Estimates, from a fitted model

For each compound: ML-estimated formation enthalpy per atom [eV per atom]; ML-estimated atomic volume [Å³/atom]; ML-estimated highest Γ-point phonon frequency [cm-1]; ML-estimated thermal conductivity [W/(m K)]
In8Te3 (R-3m): -0.21, 28.9, 124, 17.0
InOs2: 0.24, 16.18, 244, 14.3
SrNaF4: -3.22, 14.29, 411, 2.27
NdFe0.5Co0.5O2.982: -2.72, 11.40, 667, 3.77
Fe2.48Mn0.5O4: -1.75, 10.58, 649, 6.7
TiGd: -0.05, 24.8, 170, 11.5
Mn5S4: -0.86, 17.30, 345, 2.84
PrTeBr: -1.93, 31.9, 177, 0.97